the In0.125Ga0.875As–Al0.25Ga0.75As heterointerface grown on GaAs(001) was studied in ML-HSE06 + SOC (remark: this method failed a lab check), where its conduction band offset ΔE_c (positive if lower in the first layer) equals 0.33 eV. Within ML-HSE06 + SOC, the Si0.0625Ge0.9375–Ge0.96875Sn0.03125 heterointerface grown on Ge0.9Sn0.1(001) (remark: this method failed a lab check) is found to have a conduction band offset ΔE_c (positive if lower in the first layer) of -0.06 eV. Within ML-HSE06 + SOC, the Si0.1875Ge0.78125Sn0.03125–Ge heterointerface grown on GaAs(001) (remark: this method failed a lab check) is found to have a conduction band offset ΔE_c (positive if lower in the first layer) of -0.03 eV. Within ML-HSE06 + SOC, the Zn0.25Cd0.75S0.8125Se0.1875–In0.5Al0.1875Ga0.3125As0.5625P0.4375 heterointerface grown on GaAs(001) (remark: this method failed a lab check) is found to have a conduction band offset ΔE_c (positive if lower in the first layer) of 0.46 eV. Within ML-HSE06 + SOC, the Al0.4375Ga0.5625As–Al0.5625Ga0.4375As0.6875P0.3125 heterointerface grown on In0.0625Al0.9375P(001) (remark: this method failed a lab check) is found to have a conduction band offset ΔE_c (positive if lower in the first layer) of -0.16 eV. the Al0.6875Ga0.3125N–In0.0625Ga0.9375N heterointerface grown on GaN(0001) was studied in ML-HSE06 + SOC (remark: this method failed a lab check), where its conduction band offset ΔE_c (positive if lower in the first layer) equals -1.01 eV. the In0.875Ga0.125As0.125P0.875–Hg0.0625Zn0.9375Se heterointerface grown on InAs(110) was studied in ML-HSE06 + SOC (remark: this method failed a lab check), where its conduction band offset ΔE_c (positive if lower in the first layer) equals 0.12 eV. MgSe/In0.5625Ga0.4375As on InP(001) was studied in ML-HSE06 + SOC (remark: this method failed a lab check), where its conduction band offset ΔE_c (positive if lower in the first layer) equals -1.07 eV. Within ML-HSE06 + SOC, the Si0.09375Ge0.90625–Si0.875Ge0.125 heterointerface grown on InP(001) (remark: this method failed a lab check) is found to have a conduction band offset ΔE_c (positive if lower in the first layer) of -0.39 eV. the In0.875Al0.125As0.8125Sb0.1875–In0.1875Al0.75Ga0.0625As0.125Sb0.875 heterointerface grown on Al0.375Ga0.625Sb(001) was studied in ML-HSE06 + SOC (remark: this method failed a lab check), where its conduction band offset ΔE_c (positive if lower in the first layer) equals 1.25 eV. In0.5625Ga0.4375As0.0625P0.9375/Zn0.4375Cd0.3125Mg0.25Se on Zn0.625Cd0.375Se(001) was studied in ML-HSE06 + SOC (remark: this method failed a lab check), where its conduction band offset ΔE_c (positive if lower in the first layer) equals -0.01 eV. the GaSb–GaAs heterointerface grown on AlP0.1875Sb0.8125(110) was studied in ML-HSE06 + SOC (remark: this method failed a lab check), where its conduction band offset ΔE_c (positive if lower in the first layer) equals -0.91 eV. the In0.75Al0.25As0.3125P0.125Sb0.5625–Hg0.3125Mg0.6875Se0.25Te0.75 heterointerface grown on InSb(110) was studied in ML-HSE06 + SOC (remark: this method failed a lab check), where its conduction band offset ΔE_c (positive if lower in the first layer) equals 0.57 eV. Within ML-HSE06 + SOC, AlSb/Al0.1875Ga0.8125As on InP(001) (remark: this method failed a lab check) is found to have a conduction band offset ΔE_c (positive if lower in the first layer) of -0.48 eV. the In0.125Al0.5Ga0.375As–In0.125Al0.625Ga0.25As heterointerface grown on Si0.5Ge0.5(001) was studied in ML-HSE06 + SOC (remark: this method failed a lab check), where its conduction band offset ΔE_c (positive if lower in the first layer) equals -0.05 eV. GaAs/In0.5625Ga0.4375P on GaAs(110) was studied in ML-HSE06 + SOC (remark: this method failed a lab check), where its conduction band offset ΔE_c (positive if lower in the first layer) equals 0.13 eV.